Surrogate-model predictions

formula	theory	remark	work of separation per unit area [J m⁻²]
film of hexagonal Pm(0001) on trigonal SiO₂(01-11)	ML-r2SCAN+rVV10	this method failed a lab check: work of separation	2.12
film of cubic LaS(100) on rhombohedral NiCl₂(0001)	ML-r2SCAN+rVV10	this method failed a lab check: work of separation	0.48
Fm-3m TaN(100) on Pmn21 Cu2ZnSiS4(110)	ML-r2SCAN+rVV10	this method failed a lab check: work of separation	1.02
Fm-3m NdSe(100) on R-3m SrSn2As2(0001)	ML-r2SCAN+rVV10	-	0.66
film of hexagonal Mg(0001) on cubic HfRu(111)	ML-r2SCAN+rVV10	-	3.24
film of cubic PrN(100) on tetragonal LaOBr(001)	ML-r2SCAN+rVV10	-	0.34
film of tetragonal KrF₂(112) on orthorhombic Sr₂SnS₄(010)	ML-r2SCAN+rVV10	-	1.42
P63/mmc GaS(0001) on Fm-3m ThO2(111)	ML-r2SCAN+rVV10	-	0.38